- Hf0.6Si0.4O1.22N0.52/ML WSe2 gate stack: ML-r2SCAN with hybrid band edges (remark: a learned potential made the glass; this method failed a lab check) barrier height for electrons going from WSe2 to Hf0.6Si0.4O1.22N0.52 1.3 eV
- Nb0.9Si0.1O2.45/ML WS2 gate stack: ML-r2SCAN with hybrid band edges (remark: a learned potential made the glass; this method failed a lab check) barrier height for electrons going from WS2 to Nb0.9Si0.1O2.45 -0.1 eV
- Ge0.9Nb0.1O1.76N0.2/4H-SiC gate stack: ML-r2SCAN with hybrid band edges (remark: a learned potential made the glass; this method failed a lab check) barrier height for electrons going from 4H-SiC to Ge0.9Nb0.1O1.76N0.2 0.1 eV
- amorphous TiHfO4 on Ge: ML-r2SCAN with hybrid band edges (remark: a learned potential made the glass; this method failed a lab check) barrier height for electrons going from Ge to TiHfO4 1.6 eV
- Al2Hf2O7/InP gate stack: ML-r2SCAN with hybrid band edges (remark: a learned potential made the glass; this method failed a lab check) barrier height for electrons going from InP to Al2Hf2O7 2.9 eV
- Ta0.8Sr0.2O2.2/Si gate stack: ML-r2SCAN with hybrid band edges (remark: a learned potential made the glass; this method failed a lab check) barrier height for electrons going from Si to Ta0.8Sr0.2O2.2 0.8 eV
- Be2Lu2O5/GaN gate stack: ML-r2SCAN with hybrid band edges (remark: a learned potential made the glass; this method failed a lab check) barrier height for electrons going from GaN to Be2Lu2O5 1.9 eV
- Ti0.6Ca0.4O1.6/ML MoSe2 gate stack: ML-r2SCAN with hybrid band edges (remark: a learned potential made the glass; this method failed a lab check) barrier height for electrons going from MoSe2 to Ti0.6Ca0.4O1.6 1.6 eV
- Si0.9Ga0.1O1.95/GaN gate stack: ML-r2SCAN with hybrid band edges (remark: a learned potential made the glass; this method failed a lab check) barrier height for electrons going from GaN to Si0.9Ga0.1O1.95 3.5 eV
- Lu0.6Si0.4O1.7/3C-SiC gate stack: ML-r2SCAN with hybrid band edges (remark: a learned potential made the glass; this method failed a lab check) barrier height for electrons going from 3C-SiC to Lu0.6Si0.4O1.7 3.1 eV
- Nb0.9Sc0.1O2.4/4H-SiC gate stack: ML-r2SCAN with hybrid band edges (remark: a learned potential made the glass; this method failed a lab check) barrier height for electrons going from 4H-SiC to Nb0.9Sc0.1O2.4 -0.2 eV
- Mg0.7Ga0.3O1.15/ML WSe2 gate stack: ML-r2SCAN with hybrid band edges (remark: a learned potential made the glass; this method failed a lab check) barrier height for electrons going from WSe2 to Mg0.7Ga0.3O1.15 1.5 eV
- amorphous Al0.8Er0.2O1.5 on 4H-SiC: ML-r2SCAN with hybrid band edges (remark: a learned potential made the glass; this method failed a lab check; 4f levels left out) barrier height for electrons going from 4H-SiC to Al0.8Er0.2O1.5 0.9 eV
- B0.6Al0.4O1.5/InGaSb2 gate stack: ML-r2SCAN with hybrid band edges (remark: a learned potential made the glass; this method failed a lab check) barrier height for electrons going from InGaSb2 to B0.6Al0.4O1.5 4.3 eV
- MoO1.71N0.19/GaSb gate stack: ML-r2SCAN with hybrid band edges (remark: a learned potential made the glass; this method failed a lab check) barrier height for electrons going from GaSb to Mo1O1.71N0.19 0.7 eV
- Al0.5Zn0.5O0.76N0.33/4H-SiC gate stack: ML-r2SCAN with hybrid band edges (remark: a learned potential made the glass; this method failed a lab check) barrier height for electrons going from 4H-SiC to Al0.5Zn0.5O0.76N0.33 -0.7 eV
- amorphous Sc0.5Ca0.5O1.5La0.17 on 4H-SiC: ML-r2SCAN with hybrid band edges (remark: a learned potential made the glass; this method failed a lab check) barrier height for electrons going from 4H-SiC to Sc0.5Ca0.5O1.5La0.17 0.1 eV
- Zr0.6Sr0.4O1.6/3C-SiC gate stack: ML-r2SCAN with hybrid band edges (remark: a learned potential made the glass; this method failed a lab check) barrier height for electrons going from 3C-SiC to Zr0.6Sr0.4O1.6 2.7 eV
- Si0.8Sb0.2Se2.1/ML WSe2 gate stack: ML-r2SCAN with hybrid band edges (remark: a learned potential made the glass; this method failed a lab check) barrier height for electrons going from WSe2 to Si0.8Sb0.2Se2.1 0.8 eV
- NbO1.82N0.45/InAs gate stack: ML-r2SCAN with hybrid band edges (remark: a learned potential made the glass; this method failed a lab check) barrier height for electrons going from InAs to Nb1O1.82N0.45 1.7 eV
- Sc0.9Ba0.1O1.45/GaN gate stack: ML-r2SCAN with hybrid band edges (remark: a learned potential made the glass; this method failed a lab check) barrier height for electrons going from GaN to Sc0.9Ba0.1O1.45 1.8 eV
- NdScO3/ML WS2 gate stack: ML-r2SCAN with hybrid band edges (remark: a learned potential made the glass; this method failed a lab check; 4f levels left out) barrier height for electrons going from WS2 to NdScO3 3.1 eV
- TixHf1−xO2 (x = 0.7)/GaSb gate stack: ML-r2SCAN with hybrid band edges (remark: a learned potential made the glass; this method failed a lab check) barrier height for electrons going from GaSb to Ti0.7Hf0.3O2 1.0 eV
- Be0.7Zr0.3O1.3/InP gate stack: ML-r2SCAN with hybrid band edges (remark: a learned potential made the glass; this method failed a lab check) barrier height for electrons going from InP to Be0.7Zr0.3O1.3 2.9 eV